Estimates from a network trained on simulations for materials that may not exist (not calculations)

ML-r²SCAN+rVV10 predicts that Ge12H26N8O10Pt (P-1) has a hole effective mass mh* of 5 m_0.
ML-r²SCAN+rVV10 predicts that H26C33N4O12 (Pc) has a hole effective mass mh* of 10 m_0.